Estimates, from a fitted model

# ML-estimated fundamental gap [electronvolts]; ML-estimated enthalpy of formation [eV/at.]
HoO3 (C2/m, no. 12) | 4.3 -2.50
KB3Sb2S10 | 2.5 -0.54
SbTeAsS2 | 1.1 -0.19
CsPbI0.81Br2.19 | 2.2 -1.32
Bi4F0.77Cl2.23IO4 (P4/nmm, no. 129) | 2.3 -1.37
Sr3Y2P4O16 (Pbcn, no. 60) | 7.2 -3.31
Cmcm CsMnSbSe3 | 1.4 -0.79
EuH3Br6 | 2.7 -1.11
Ba4SnGe2Se8S2 | 2.0 -1.39
PbS1.88O0.12 (P4_2/mnm, no. 136) | 1.1 -0.39
Zn2SiSnP4 | 1.9 -0.33
BaCu2SnTe4 | 0.8 -0.64
Cs2GeS3 | 3.3 -1.18
Cs2Pt3Se4 | 1.7 -0.75
Rb2NaYI6 | 3.7 -1.66
K0.1Rb1.9S4W | 2.5 -1.07
Cs0.04K1.96Sr2C3O9 | 6.4 -2.31
Al2Sn3H12 | 4.0 0.11
Mg0.097Ca0.003Ni0.4Zn0.5Fe2O4 | 1.9 -1.74
VMg2GdO6 | 3.3 -3.10
HgC4N6 | 4.1 0.58
Cs0.3Rb1.7PtI6 (Fm-3m, no. 225) | 1.3 -0.89
In2Te0.5S1.5Se | 1.8 -0.66
Mg0.15Ba0.85S2 | 2.7 -1.61
Na2In2SnS6 | 2.6 -0.90
K3Y0.98Ce0.02P2O8 | 7.6 -2.95
LuZnGaO4 (R-3m, no. 166) | 4.2 -2.74
ZnAs4 | 0.9 -0.13
NbMnBiO6 | 1.9 -2.12
Si0.96Pt0.04 | 0.71 -0.05
Sc3InO6 (Cmc2_1, no. 36) | 5.1 -3.41
Li4Cd(GeSe3)2 | 2.4 -0.92